Machine-learning estimates for possibly hypothetical materials (not first-principles results):

We ran ML-r2SCAN+rVV10 on non-crystalline lanthanum zirconium aluminum oxide (Zr/(La+Zr+Al) = 0.3, Al/(La+Zr+Al) = 0.18) (remark: a learned potential made the glass) and found that its density (d) is 5.60 g/cm³.

We ran ML-r²SCAN on non-crystalline tantalum gallium scandium oxide (Ga/(Ta+Ga+Sc) = 0.23, Sc/(Ta+Ga+Sc) = 0.14) (remark: a learned potential made the glass) and found that its static dielectric constant ε_0 is 16.3.

We ran ML-r²SCAN on monoclinic Sc₄Bi₂AsSe in P2/m and found that its modulus of rigidity is 46.5 GPa.

When orthorhombic Y₃Zn₉Ge₂ in Immm is calculated with ML-r²SCAN, the formation energy is -0.42 eV per atom.

When Cr3TeI7 in P3m1 is calculated with ML-HSE06, the estimated energy band gap is 1.39 eV.

When the indium phosphide/SiₓSn₁₋ₓO₂ (x = 0.6) interface is calculated with ML-r2SCAN with hybrid band edges (remark: a learned potential made the glass; this method failed a lab check), the CBM of Si₀.₆Sn₀.₄O₂ relative to InP is 1.40 eV.

When interstitial H in ZrSi2O6 in C2/c is calculated with an ML model of the study of a defect (r2SCAN, against HSE06's band edges) (remark: further charges may be stable), the defect formation energy at mid-gap under the most favorable growth conditions is 0.94 eV.

We ran ML-PBEsol on cubic TlMgGa₄O₈ in F-43m and found that its room-temperature resistivity is 59 μΩ·cm.

We ran ML-PBEsol on tetragonal Li₃Mn₃Nb₉Fe₃O₁₁ in I-4c2 and found that its B_0 is 214 GPa.

When non-crystalline SiCaBAlON (24.2 at.% Si, 6 at.% Ca, 4.8 at.% B, 4.8 at.% Al, 43.4 at.% O and 16.9 at.% N) is calculated with ML-r2SCAN+rVV10 (remark: a learned potential made the glass), the elastic modulus (E) is 99 GPa.

When Ta6Mo2IrPd3 in P4/nmm is calculated with ML-r²SCAN, the formation energy is -0.33 eV per atom.

We ran ML-r²SCAN on tetragonal LiGaSiS₄ in I-4 and found that its r2SCAN electronic dielectric constant is 4.62.